Estimates for ideal, clean interfaces

[ML-predicted r2SCAN+rVV10] orthorhombic Cs2Se3 (010) deposited on monoclinic NdS2 (100): separation work = 0.4 J/m2